A machine-learned model estimated all of the following values to approximate the stated functional; they are not calculations or measurements. Some random noise has been added.

For reference, the ML-HSE06 total vacancy-dopant binding energy for the dopant-decorated vacancy Ga2Be2V in Si (remark: all defects neutral) is 5.5 eV.
We consider the 1NN complex of H on the Si sublattice with the Mn interstitial in SiGe, for which the ML-HSE06 pairing energy (isolated neutral defects minus neutral pair, positive if bound) is about 2.6 eV.
Q: What is the ML-r2SCAN+rVV10 relaxed work of adhesion for the TiN(001)/N-ended TaN(10-12) (tungsten carbide structure) junction incorporating N at a dose of 1.2e15 cm^-2 (remark: this method has passed no lab check, and failed one on pairs that react)? A: about 1.1 J/m².
The ML-HSE06 value of the attachment energy (one extra neutral interstitial joining a neutral cluster, positive if bound) for the complex formed when interstitial Ni joins a vacant site bordered by four Bi in substitutional positions in germanium is about 0.47 eV.
The predicted work of separation (relaxed, with the impurity staying on whichever surface gives the lower energy) for Rh(111) deposited over 5.3 atoms/nm² of Mg on Sr2TiO4(001) (K2NiF4 structure) (remark: not checked against measurements), using ML-r2SCAN, is 1.31 J/m².
The incremental interstitial binding energy obtained with ML-HSE06 for an interstitial Fe atom bound to a monovacancy with four Sb substituted in its first shell in germanium (remark: all defects neutral) is about 2.0 eV.
The interface segregation energy (referenced to the dopant inside the semiconductor, negative if the best interface site attracts it) obtained with ML-r2SCAN for As occupying one Ge site at the interface of LaGe (relaxed from COD 7222537) on Ge(001) (remark: an idealized interface) is -1.6 eV.
What does ML-HSE06 give for the association energy (energy released on pairing, with all species neutral) of a defect pair in anatase TiO2 with a single F interstitial next to P at a site normally held by Ti? 3.5 eV.
